Q: What does an ML model of a dielectric-dependent hybrid with spin–orbit coupling give for the interface of PbSnO3 with PbZrxTi1−xO3 (x = 0.25), (001) orientation, at the in-plane lattice constant of K0.5Na0.5TaO3 (remark: this method failed a lab check)?
A: The conduction band offset of PbZr0.25Ti0.75O3 with respect to PbSnO3 is -0.2 eV.

Task: estimate the ML model of a dielectric-dependent hybrid with spin–orbit coupling result for the interface of β-Al0.25In0.25Ga1.5O3 with β-Al1.5In0.25Ga0.25O3, (001) orientation, at the in-plane lattice constant of β-Al0.25Ga1.75O3 (remark: this method failed a lab check).
Answer: conduction band offset of β-Al1.5In0.25Ga0.25O3 with respect to β-Al0.25In0.25Ga1.5O3 0.9 eV